Values estimated by a neural network (not simulated directly):

CuAu(101) on NbSi2(0001) (C40 structure) was studied in ML-r²SCAN+rVV10 (remark: this method failed a lab check), where its work of separation equals 2.94 J/m². the interface between Al (111) and YB-terminated YB2 (11−21) (aluminium diboride type) was studied in ML-r²SCAN+rVV10 (remark: this method failed a lab check), where its work of separation equals 2.32 J/m². the interface between Re (0001) and Si3N4 (10−10) (α-silicon nitride structure) was studied in ML-r²SCAN+rVV10 (remark: this method failed a lab check), where its work of separation equals 2.72 J/m². Within ML-r²SCAN+rVV10, the interface between Mo (110) and YPO4 (100) (zircon type) (remark: this method failed a lab check) is found to have a work of separation of 1.02 J/m². Na(110) on Li3PO4(110) (lithiophosphate structure) was studied in ML-r²SCAN+rVV10 (remark: this method failed a lab check), where its work of separation equals 0.25 J/m². Within ML-r²SCAN+rVV10, Al3Sc(111) on ZnF2(110) (rutile structure) (remark: this method failed a lab check) is found to have a work of separation of 0.93 J/m². Within ML-r²SCAN+rVV10, the interface between Sr (111) and Ca-terminated CaSnO3 (010) (orthorhombic perovskite type) (remark: this method failed a lab check) is found to have a work of separation of 1.17 J/m². Cu(001) on BaWO4(001) (scheelite structure) was studied in ML-r²SCAN+rVV10 (remark: this method failed a lab check), where its work of separation equals 0.63 J/m².